ML estimates for materials that may not exist

According to ML-r2SCAN, AlGaAsP (P-1) (at 300 K) has a percent of heat-carrying phonon scattering due to four-phonon processes of 6.1.
According to ML-r2SCAN, Ca3Rh2O6 (R-3c) (at 300 K) has a percent of heat-carrying phonon scattering due to four-phonon processes of 7.8.
According to ML-r2SCAN, BaAgInSe3 (P21/m) (at 300 K) has a percent of heat-carrying phonon scattering due to four-phonon processes of 10.7.
At the ML-r2SCAN level, HgZnS2 (Cm) (at 300 K) shows a percent of heat-carrying phonon scattering due to four-phonon processes of 30.4.
According to ML-r2SCAN, Ra2PrCoB2O3F10 (C2/c) (at 300 K) has a percent of heat-carrying phonon scattering due to four-phonon processes of 13.9.
At the ML-r2SCAN level, Na3Ge5TaO14 (P321) (at 300 K) shows a percent of heat-carrying phonon scattering due to four-phonon processes of 23.6.
According to ML-r2SCAN, Bi3InO6 (Cmc21) (at 300 K) has a percent of heat-carrying phonon scattering due to four-phonon processes of 15.1.
According to ML-r2SCAN, La3IO8 (Cmce) (at 300 K) has a percent of heat-carrying phonon scattering due to four-phonon processes of 8.0.
According to ML-r2SCAN+U, In2CrSbO6 (P21/m) (at 300 K) has a percent of heat-carrying phonon scattering due to four-phonon processes of 8.9.
At the ML-r2SCAN level, PdB12C2 (Imma) (at 300 K) shows a percent of heat-carrying phonon scattering due to four-phonon processes of 3.50.
At the ML-r2SCAN level, CaMnOS (Pm) (at 300 K) shows a percent of heat-carrying phonon scattering due to four-phonon processes of 11.0.
According to ML-r2SCAN+U, Ca9Al2Cr4O18 (I4/m) (at 300 K) has a percent of heat-carrying phonon scattering due to four-phonon processes of 13.1.
At the ML-r2SCAN+rVV10 level, rhenium tetrabromide (P2/c) (at 300 K) shows a percent of heat-carrying phonon scattering due to four-phonon processes of 13.6.
At the ML-r2SCAN level, Mo3SeO8 (P41212) (at 300 K) shows a percent of heat-carrying phonon scattering due to four-phonon processes of 12.6.
According to ML-r2SCAN, Na8SnP4 (P-3m1) (at 300 K) has a percent of heat-carrying phonon scattering due to four-phonon processes of 10.8.
At the ML-r2SCAN+rVV10 level, TiSnF6 (C2/m) (at 300 K) shows a percent of heat-carrying phonon scattering due to four-phonon processes of 32.2.